Rough figures, taken from calculations and perturbed at random.

Q: What is the approximate HSE ΔE for solute transfer (bulk InP → bulk In0.5Al0.5As) for Ge_Al or Ge_In at the In0.5Al0.5As/InP(001) interface (impurity sheet density 1.43×10¹⁴ cm⁻²)? A: about -0.15 eV.
According to approximate r²SCAN, the ΔE for solute transfer (bulk GaAs → bulk In0.5Ga0.5P) for Be_Ga or Be_In at the In0.5Ga0.5P/GaAs(001) interface (impurity sheet density 1.56×10¹⁴ cm⁻²) equals 0.32 eV.
Within the approximate HSE approximation, the ΔE for solute transfer (bulk GaAs → bulk In0.5Ga0.5P) for Sn_Ga or Sn_In at the In0.5Ga0.5P/GaAs(001) interface (impurity sheet density 1.56×10¹⁴ cm⁻²) takes the value 0.17 eV.
Note on the S-on-As substitutional defect at the interface of In0.5Al0.5As on (001)-oriented In0.5Ga0.5As (impurity sheet density 1.44×10¹⁴ cm⁻²): ΔE for solute transfer (bulk In0.5Ga0.5As → bulk In0.5Al0.5As) with approximate r²SCAN is about 0.1 eV.
The approximate HSE functional places the partitioning energy (bulk Si0.5Ge0.5 minus bulk Si) for Al incorporated on Ge or Si sites at the boundary between the Si0.5Ge0.5 layer and the underlying Si(111) (impurity sheet density 1.95×10¹⁴ cm⁻²) (remark: the alloy is an ordered stand-in) at about -0.4 eV.
[approximate HSE] The ΔE for solute transfer (bulk GaAs → bulk Al0.5Ga0.5As) for Mg_Al or Mg_Ga at the Al0.5Ga0.5As/GaAs(001) interface (impurity sheet density 1.56×10¹⁴ cm⁻²) is 0.0 eV.
The approximate r²SCAN number for the partitioning energy (bulk Si0.75Ge0.25 minus bulk Si) of an interstitial Na atom at the Si0.75Ge0.25-on-Si(001) interface (impurity sheet density 1.69×10¹⁴ cm⁻²) (remark: the alloy is an ordered stand-in) is -0.1 eV.
In the approximate r²SCAN description of the Te-on-As substitutional defect at the interface of In0.5Al0.5As on (001)-oriented In0.5Ga0.5As (impurity sheet density 1.44×10¹⁴ cm⁻²), the ΔE for solute transfer (bulk In0.5Ga0.5As → bulk In0.5Al0.5As) is about 0.3 eV.
